Estimates, from a fitted model

ML-estimated band-gap energy [electronvolts]:
Be2SrAs2: 1.4
PbTi0.86Hf0.14O3: 3.7
BaK2S2: 3.5
Mn1.94Sc0.06Ru2O7: 0.53
Sb0.29Sc0.29Bi1.34S3.08: 1.1
AlYb3S6: 2.3
NaCSOBr0.03Cl0.01: 3.5
Pr3SO6Br3: 4.9
Li2Te4MoO12: 3.4
Gd2GeTeO4: 2.3
Na0.6K1.4Ga2SnS6: 2.7
Fe5Sc3S12: 0.66
MnNiP2O8: 1.9
Ho2O2.85S0.15: 5.0
Ga0.43Fe2.57O4: 1.7
MnSiC2: 1.3
Li10Zn4Ge4S17: 3.2
EuCsAsS4: 1.6
WNi3O6: 2.8
IrCoO3: 1.0
Na0.01K0.99HSiO3: 7.0
BaCoGe2O6: 3.0
Ga2SiO5: 6.5
Sn2InCsTe6: 1.1
In0.6Au0.4N: 0.9
FeHfNdO5: 2.2
Ti2Yb3Ca3Ge3O15: 2.7
In0.32Ga0.68As: 1.0
thulium niobate: 4.9
TaAg3Se0.05S3.95: 2.6
BAlN2: 6.1
Ba0.75Sr2.25FeN3: 0.64